Machine-learning estimates, not calculations

With estimated HSE06, we obtain for a single Be interstitial directly beside Zr at a site normally held by Sc in cubic Sc2O3 (remark: shallow levels aren't counted) a ε(+1/0) − E_V of 5.07 eV.
With ML-estimated r2SCAN, we obtain for interstitial Hf diffusion in LaAlO3 in R-3c (rhombohedral, charge +4) a rate-limiting migration barrier of 2.74 eV.
With estimated HSE06, we obtain for a complex of an extra Cu atom between lattice sites and P on the Si sublattice at nearest-neighbour separation in quartz (SiO2) in P3221 a binding energy (positive if they attract) (P_Si(+1) + Cu_i(+1) → P_Si–Cu_i(+2)) of -1.29 eV.
With estimated HSE06, we obtain for a defect pair of tungsten at the hafnium position and a vanadium interstitial in m-hafnium oxide a binding energy of the complex (positive if bound) for W(Hf)[+2] + vanadium(i)[+2] ⇌ (W(Hf)-vanadium(i))[+4] of -0.63 eV.
With ML-r2SCAN, we obtain for Pt atom at an interstitial site carrying total charge 0 in CdTe (zinc-blende) a diffusion barrier of 0.59 eV.
Calculations on Sb migration by the interstitial mechanism in BeO in P63mc (wurtzite, charge +1) with ML-predicted HSE06 yield a kinetic barrier to long-range diffusion of 1.61 eV.
Calculations on interstitial Ta atoms with charge +2 in GaAs in F-43m (zinc-blende) with estimated r2SCAN yield a long-range migration barrier of 1.82 eV.
Calculations on silicon on the zirconium site beside aluminum in place of one zirconium atom in monoclinic ZrO2 in P21/c with surrogate HSE06 yield a complex binding energy for total charge +1 of 0.81 eV.
Calculations on tellurium at an oxygen site next to a vacant oxygen site in rutile TiO2 in P42/mnm with ML-estimated HSE06 (remark: shallow levels aren't counted) yield a +2/0 ionization level above the VBM of 3.23 eV.
Calculations on interstitial Ta with charge +3 in SiGe in F-43m (ordered zinc-blende) with ML-estimated r2SCAN yield a hopping barrier for long-range diffusion of 1.88 eV.
With ML-estimated HSE06, we obtain for Be_Zn bound to a nearest-neighbour Zn vacancy, q = -2 in ZnTe (zinc-blende) a migration barrier of 1.48 eV.
With ML-estimated HSE06 hybrid DFT, we obtain for the vacancy neighboring the vanadium interstitial in cubic C in Fd-3m a complex binding energy for Va_{C}′ + vanadium_{i}× → (Va_{C}–vanadium_{i})′ (isolated defects minus complex) of 7.86 eV.
Calculations on interstitial H paired with an extra, interstitial Mn atom in wurtzite GaN with ML-HSE06 (remark: shallow levels aren't counted) yield a transition level above valence band (+1/0) of 2.71 eV.
Calculations on C on Se's site next to interstitial K in 2H-WSe2 with estimated HSE06 (remark: shallow levels aren't counted) yield a thermodynamic 0/-1 level above the valence band of 0.74 eV.
With surrogate HSE06, we obtain for a complex of Ge substituting for Si and a Mg atom occupying a C site in 3C-SiC a stabilization energy of the pair in Ge_Si(0) + Mg_C(-2) → Ge_Si–Mg_C(-2) of -0.04 eV.
Calculations on carbon replacing an oxygen atom paired with a vacancy on the gallium site in β-Ga2O3 in C2/m with surrogate HSE06 yield a binding energy (positive if they attract) (C_O(+4) + v_Ga(-3) → C_O–v_Ga(+1)) of 6.07 eV.
With ML-estimated HSE06, we obtain for B on In's site next to Br on O's site in bixbyite In2O3 a neutral complex dissociation energy of 1.01 eV.
With surrogate r2SCAN, we obtain for the interstitial Co atom in charge state +3 in BN (zinc-blende) a hopping barrier for long-range diffusion of 3.35 eV.
With surrogate HSE06, we obtain for one Re atom in place of a host Zr atom in the first coordination shell of the C-on-O substitution in Hf0.5Zr0.5O2 in hafnia's polar orthorhombic form, with Hf and Zr in alternate (001) planes (remark: shallow levels aren't counted) a +8/+7 level below the conduction band minimum of 3.99 eV.
Calculations on a lanthanum atom occupying an aluminum site paired with a tin atom occupying an aluminum site in wurtzite AlN with surrogate HSE06 yield a stabilization energy of the pair in La_Al(0) + Sn_Al(-1) → La_Al–Sn_Al(-1) of 0.35 eV.
Calculations on the Mn_Si-Si_Hf complex in hafnon, HfSiO4 with ML-HSE06 (remark: shallow levels aren't counted) yield a -1/-2 level below the conduction band minimum of 3.24 eV.
With ML-predicted HSE06, we obtain for the Be_In-C_P pair in ZB InP (remark: shallow levels aren't counted) a distance of the +1/-1 level below the conduction band of 1.09 eV.
Calculations on Ca on the Y sublattice in the first coordination shell of Sn occupying one Y site in bixbyite Y2O3 with ML-HSE06 (remark: shallow levels aren't counted) yield a 0/-2 ionization level above the VBM of 4.2 eV.
Calculations on one Fe atom in an interstitial position in the first coordination shell of Mg at a site normally held by La in hexagonal La2O3 with estimated HSE06 (remark: shallow levels aren't counted) yield a transition level above valence band (+3/+2) of 1.16 eV.